Surrogate-model predictions

Within surrogate r²SCAN+rVV10, tetragonal BaAl2Te4(100) deposited on tetragonal BaHCl(101) is found to have a work of separation of 0.32 J/m².

Within surrogate r²SCAN+rVV10, orthorhombic CuTe(001) deposited on rhombohedral CdCN2(11-20) (remark: this method failed a lab check: work of separation) is found to have a work of separation of 0.38 J/m².

tetragonal CoSn2(110) deposited on TiO2(101) [P42/mnm] was studied in surrogate r²SCAN+rVV10 (remark: this method failed a lab check: work of separation), where its work of separation equals 0.94 J/m².

Within surrogate r²SCAN+rVV10, hexagonal Mg(0001) deposited on tetragonal CuAlS2(101) (remark: this method failed a lab check: work of separation) is found to have a work of separation of 0.74 J/m².